Ca2 La2 Te5 (P-3m1) by ML-r2SCAN+rVV10 → shear modulus 15.4 GPa
F10 Fr5 Nb3 O10 Ta2 (Pc), (010) facet by ML-r²SCAN → ionization potential 4.37 eV
amorphous SiO2/HfO2 with an oxide layer of W, at 10.9×10¹⁴ cations/cm² by ML-r²SCAN (remark: a learned potential made the glass; this method failed a lab check; the HfO2 is largely crystalline) → threshold shift -0.222 V
I-42m Ag2ZnSnS4(001) on P-4m2 Si3Ge(110) [diamond structure (100)] by ML-r2SCAN+rVV10 with HSE06 band edges → valence offset (film less substrate) -0.73 eV
Pm-3m MgAu(110) on Pnma MoO3(100) by ML-r2SCAN+rVV10 (remark: this method failed a lab check) → work of separation 1.54 J/m²
O12 Se3 W2 (R-3), Co replacing W by ML-HSE06 (remark: further charges may be stable) → transition level above valence band (+1/0) 0.71 eV
beryllium diphosphide (BeP2) (P21/c) by ML-r2SCAN+rVV10 (remark: without LO-TO splitting) → highest zone-center phonon 655 cm-1
tungsten (W) (Im-3m), dilute Te impurity by ML-r²SCAN → heat of solution from its element 3.34 eV
Ga1 P1 Ti4 (Cmmm) by ML-r²SCAN → estimated band gap 0.00 eV
fcc copper, dilute Ag impurity by ML-r²SCAN → heat of solution from its element 0.61 eV
Al1 Ca3 P3 (P-43m) by ML-r2SCAN+rVV10 → hole mass 0.93 m_e
SrAg5 (P6/mmm) by ML-r²SCAN → estimated band gap 0.00 eV
bilayer TcAs2 by ML-r2SCAN+rVV10 (remark: this method failed a lab check) → work of separation 0.438 J/m²
Fm-3m barium sulfide (100)/P21/m molybdenum ditelluride (001) junction, lattice match 2 by ML-r2SCAN+rVV10 (remark: this method failed a lab check) → work of separation 0.35 J/m²
C14H9BrO3S (P21) by ML-r2SCAN+rVV10 → hole mass 7.9 m_e
Ta0.6Er0.4O2.1/4H-SiC by ML-r2SCAN with hybrid band edges (remark: a learned potential made the glass; this method failed a lab check; 4f levels left out) → electron barrier 0.32 eV